Rough figures, taken from calculations and perturbed at random.

With approximate r2SCAN, the CBM of In<sub>0.5</sub>Al<sub>0.5</sub>As relative to InP for the interface of In0.5Al0.5As on InP(001) is 0.34 eV.
Turning to the GaP/Si(001) heterointerface, the approximate HSE06 CBM of GaP relative to Si amounts to 0.31 eV.
Approximate HSE06 predicts the CBM of In<sub>0.5</sub>Al<sub>0.5</sub>As relative to In<sub>0.5</sub>Ga<sub>0.5</sub>As for the interface of In<sub>0.5</sub>Al<sub>0.5</sub>As grown on (001) In<sub>0.5</sub>Ga<sub>0.5</sub>As to be 0.52 eV.
Result for the GaAs/Ge(110) heterointerface, approximate HSE06 level, CBM of GaAs relative to Ge: 0.01 eV.
The approximate HSE06 prediction for the CBM of In<sub>0.5</sub>Ga<sub>0.5</sub>P relative to GaAs of the interface of In<sub>0.5</sub>Ga<sub>0.5</sub>P grown on (001) GaAs is 0.10 eV.
This section concerns the interface of Si on Si0.75Ge0.25(001) (remark: the alloy is an ordered stand-in), whose CBM of Si relative to Si<sub>0.75</sub>Ge<sub>0.25</sub> in approximate HSE06 is -0.14 eV.
For the Si<sub>0.5</sub>Ge<sub>0.5</sub>/Si(001) heterointerface (remark: the alloy is an ordered stand-in), we find the approximate HSE06 CBM of Si<sub>0.5</sub>Ge<sub>0.5</sub> relative to Si to be about -0.03 eV.
The approximate HSE06 CBM of In<sub>0.5</sub>Al<sub>0.5</sub>P relative to In<sub>0.5</sub>Ga<sub>0.5</sub>P for the interface of In<sub>0.5</sub>Al<sub>0.5</sub>P grown on (001) In<sub>0.5</sub>Ga<sub>0.5</sub>P is about 0.33 eV.
Approximate r2SCAN | the Si<sub>0.5</sub>Ge<sub>0.5</sub>/Si(110) heterointerface (remark: the alloy is an ordered stand-in) | CBM of Si<sub>0.5</sub>Ge<sub>0.5</sub> relative to Si | about 0.07 eV
The table lists the approximate HSE06 CBM of In<sub>0.5</sub>Ga<sub>0.5</sub>As relative to InP for the interface of In<sub>0.5</sub>Ga<sub>0.5</sub>As grown on (001) InP as -0.45 eV.
Using approximate HSE06, we find that the CBM of Ge relative to Si<sub>0.25</sub>Ge<sub>0.75</sub> for the interface of Ge on Si0.25Ge0.75(001) (remark: the alloy is an ordered stand-in) is 0.1 eV.
If you need the CBM of AlN relative to GaN for the interface of AlN on GaN(0001), approximate r2SCAN gives 1.36 eV.
Here the CBM of In<sub>0.5</sub>Ga<sub>0.5</sub>P relative to GaAs for the interface of In0.5Ga0.5P on GaAs(001) is given by approximate HSE06 as about 0.10 eV.
The approximate HSE06 number for the CBM of AlAs relative to GaAs of the interface of AlAs grown on (001) GaAs is about 0.24 eV.
The CBM of Ge relative to Si obtained with approximate r2SCAN for the Ge-on-Si(001) heterointerface is about 0.47 eV.
Modelling the interface of In<sub>0.5</sub>Al<sub>0.5</sub>As grown on (001) In<sub>0.5</sub>Ga<sub>0.5</sub>As with approximate HSE06, one finds that the CBM of In<sub>0.5</sub>Al<sub>0.5</sub>As relative to In<sub>0.5</sub>Ga<sub>0.5</sub>As is about 0.64 eV.
Entry for the GaAs/Ge(001) heterointerface: approximate r2SCAN CBM of GaAs relative to Ge = about -0.28 eV.
For the Ge-on-Si(111) heterointerface, approximate HSE06 gives the CBM of Ge relative to Si as about 0.42 eV.
